Approximate values from a learned model for known or invented materials

| formula | space group | system | functional | remark | (0/-) level's depth below the conduction band minimum [eV] |
|---|---|---|---|---|---|
| Na2VO2(AsO4) | P-1 | N on O's site | ML-r2SCAN with HSE06 band edges | further charges may be stable | 2.27 |
| AlIn2Sb3 | I-4m2 | Fe_{Sb} center | ML-r2SCAN+rVV10 with HSE06 band edges | further charges may be stable | 0.76 |